Within ML-r²SCAN+rVV10 with HSE06 band edges, the Bi(01$\bar{1}$2)/single-layer PdS$_2$ contact (remark: this method failed a lab check) is found to have an n-type Schottky barrier height of 0.46 eV.
Within ML-r²SCAN+rVV10 with HSE06 band edges, the Co(0001)/single-layer MoS$_2$ contact (remark: this method failed a lab check) is found to have an n-type Schottky barrier height of 0.68 eV.
Within ML-r²SCAN+rVV10 with HSE06 band edges, the In(101)/single-layer GaTe contact (remark: this method failed a lab check) is found to have an n-type Schottky barrier height of 0.41 eV.
monolayer ZrNCl on ZrSiTe was studied in ML-r²SCAN+rVV10 with HSE06 band edges (remark: this method failed a lab check), where its n-type Schottky barrier height equals 0.34 eV.
Within ML-r²SCAN+rVV10 with HSE06 band edges, the Al(110)/single-layer GeS contact (remark: this method failed a lab check) is found to have an n-type Schottky barrier height of 0.88 eV.
Within ML-r²SCAN+rVV10 with HSE06 band edges, the Ni(111)/single-layer GaTe contact (remark: this method failed a lab check) is found to have an n-type Schottky barrier height of 0.70 eV.
the NiSi$_2$(111)/single-layer WS$_2$ contact was studied in ML-r²SCAN+rVV10 with HSE06 band edges (remark: this method failed a lab check), where its n-type Schottky barrier height equals 0.75 eV.
Within ML-r²SCAN+rVV10 with HSE06 band edges, monolayer α-In2Se3 (tetrahedral In down) on As(0001) (remark: this method failed a lab check) is found to have an n-type Schottky barrier height of 0.57 eV.